At the ML-r²SCAN+rVV10 level, a film of Ru(0001) on W2C(111) (ζ-Fe2N structure) (remark: this method failed a lab check) shows a work of separation of 4.4 J/m².
At the ML-r²SCAN+rVV10 level, CuPd(110) on N-ended Ta2N(0001) (ε-Fe2N structure) (remark: this method failed a lab check) shows a work of separation of 2.2 J/m².
At the ML-r²SCAN+rVV10 level, a film of Al(001) on Si2N2O(010) (sinoite structure) (remark: this method failed a lab check) shows a work of separation of 1.9 J/m².
According to ML-r²SCAN+rVV10, Os(0001) on V-ended V3Si(111) (A15 structure) (remark: this method failed a lab check) has a work of separation of 5.1 J/m².
At the ML-r²SCAN+rVV10 level, a film of Ba(110) on Sc2O3(110) (bixbyite structure) (remark: this method failed a lab check) shows a work of separation of 0.9 J/m².
At the ML-r²SCAN+rVV10 level, a film of Cu(001) on Zr-terminated SrZrO3(101) (orthorhombic perovskite structure) (remark: this method failed a lab check) shows a work of separation of 1.3 J/m².
According to ML-r²SCAN+rVV10, a film of Ag(111) on CaMoO4(112) (scheelite structure) (remark: this method failed a lab check) has a work of separation of 0.5 J/m².
At the ML-r²SCAN+rVV10 level, a film of Sb(0001) on VSi2(11−21) (C40 structure) (remark: this method failed a lab check) shows a work of separation of 1.0 J/m².